Estimates from a network trained on simulations for possibly hypothetical materials (not calculations):

ML-DFT (r2SCAN) run on Te2La4Ni (P4/mmm), (001) surface finished: vacuum work function = 3.13 eV
ML-DFT (r2SCAN) run on Cr (Im-3m), dilute Mo solute finished: heat of solution ΔH_sol from the pure element = 0.59 eV
ML-DFT (r2SCAN) run on Mn4Ga6N12S (I-43m, no. 217) finished: valence-band hole effective mass = 3.10 m_e
ML-r²SCAN+rVV10 run on non-crystalline La0.82Al0.18O1.5 (remark: a learned potential made the glass) finished: elastic modulus = 82 GPa
ML-DFT (r2SCAN) run on Rh5Sn3 (Pbam, no. 55), (100)-oriented surface finished: specific surface energy = 1.45 J/m^2
ML-DD-r²SCANH with spin-orbit coupling run on Sr7Cl2F12 (I4/mmm, no. 139) finished: estimated electronic band gap = 10.28 eV
ML-DFT (r2SCAN) run on H in Pd at 900 K finished: grain-boundary segregation free energy ΔG_seg = -0.10 eV
ML-r²SCAN+rVV10 run on Ba3Ge4P6 (P21/m, no. 11), T = 300 K finished: lattice thermal conductivity κ_pure of isotopically pure material = 1.14 W/m·K
ML-DFT (r2SCAN) run on Rb2Ga2Sb2O7 (Cc, no. 9) finished: bulk modulus B0 = 34.9 GPa
ML-DFT (r2SCAN) run on Ba3(BO3)2 (R-3c), (01-12) surface, from the bulk band edges finished: ionization energy = 4.52 eV
ML-DFT (r2SCAN) run on CePtGe (Pmmn, no. 59), Ge_Pt–Pt_Ge double antisite, charge: 0 finished: total energy change on exchanging the positions of two nearby atoms = 1.25 eV
ML-DFT (r2SCAN) run on V3Bi/a-Al2O3 interface, interfacial oxygen 7 nm⁻² (remark: a learned potential made the glass) finished: unrelaxed work of adhesion = 1.59 J/m^2